amorphous Ge88Ba12 oxide
functional: ML-r2SCAN with HSE06's shift
remark: a learned potential made the glass; this method failed a lab check
estimated optical gap E_opt from Tauc extrapolation: 4.49 eV

SiHfAlON glass (27.6 at.% Si, 7.5 at.% Hf, 2.2 at.% Al, 40.7 at.% O and 21.9 at.% N)
functional: ML-r2SCAN
remark: a learned potential made the glass
static relative permittivity: 8.1

GaAlAs2 (I-42d), As on Ga's site
functional: ML-DD-RSH-CAM
remark: further charges may be stable
(+1/0) charge transition level above the VBM: 1.06 eV

H11NO2P14 (Immm)
functional: ML-HSE06
estimated energy gap: 3.21 eV

R-3m Bi3Se4(0001) on Fm-3m MgO(100)
functional: ML-r2SCAN+rVV10 with HSE06 band edges
remark: this method failed a lab check
n-type Schottky barrier: 4.89 eV

GaO6Sc3 (Cmc21), temperature: 300 K
functional: ML-r2SCAN
isotopically pure lattice thermal conductivity: 4.5 W/mK

FeNiSi4 (R-3m)
functional: ML-r2SCAN
bulk modulus B_0: 179 GPa

MgSbY (P-62m)
functional: ML-r2SCAN
bulk resistivity at room temperature: 66 μΩ cm

SiMgTiON glass (19.7 at.% Si, 18 at.% Mg, 3.3 at.% Ti, 49 at.% O and 10 at.% N)
functional: ML-r2SCAN
remark: a learned potential made the glass
formation energy per atom: -2.61 eV per atom

Cr3Si on Ge(001)
functional: ML-r2SCAN with HSE06 band edges
remark: this method failed a lab check
n-type Schottky barrier: 0.57 eV

GaAsSb (Sb fraction 0.4375)/AlGaAs (Al fraction 0.5625) heterojunction on Hg0.5Cd0.5S(001)
functional: ML-HSE06 + spin-orbit coupling
remark: this method failed a lab check
conduction band lineup (second layer measured from the first layer): 0.33 eV

Au2Nb3Re (P2/m)
functional: ML-r2SCAN
formation energy from the elements: -0.16 eV per atom

AgGaS2 (I-42d), Ag_Ga + Ga_Ag antisite pair, charge: 0
functional: ML-r2SCAN
formation energy of a pair of neighbouring anti-site defects: 1.80 eV

InAs/In0.4375Ga0.5625As0.375Sb0.625 heterojunction on In0.625Al0.375As(001)
functional: ML-HSE06 + spin-orbit coupling
remark: this method failed a lab check
valence band lineup (first layer measured from the second layer): -0.53 eV

HgO5Si2 (P21/c)
functional: ML-r2SCAN
hole effective mass: 6.0 m_e

InSbSi2Te6 (R3)
functional: ML-r2SCAN+rVV10
hole effective mass: 0.69 m_e

F6TeZn2 (Cm)
functional: ML-r2SCAN
electronic dielectric permittivity ε_el (r2SCAN meta-GGA): 2.70

AlGeLaO6Sr (P4/nmm), H_i
functional: an ML model of the study of a defect (r2SCAN, against HSE06's band edges)
remark: further charges may be stable
defect formation enthalpy at mid-gap E_F under the growth conditions most favourable to the defect: 1.72 eV

amorphous Si2Sm2O7 on a GaN substrate
functional: ML-r2SCAN with hybrid band edges
remark: a learned potential made the glass; this method failed a lab check; 4f levels left out
electron tunneling barrier: 2.70 eV

Y17Bi6SbO36 (P1), (01-1) surface
functional: ML-r2SCAN
surface formation energy: 0.92 J/m^2

Sc5Si3(10-10)/Ba2ZnO3(001) interface
functional: ML-r2SCAN+rVV10 with HSE06 band edges
remark: this method failed a lab check
n-type Schottky barrier: 0.54 eV

HfMg2Sn3Pt2O14 (P1), (01-1) surface
functional: ML-r2SCAN
surface formation energy: 1.52 J/m^2

CrN2Nb2O24P4Ti (C2)
functional: ML-r2SCAN+U
formation energy from the elements: -2.19 eV per atom

OsPt (P213)
functional: ML-GW (G0W0 from r2SCAN)
estimated energy gap: 0.38 eV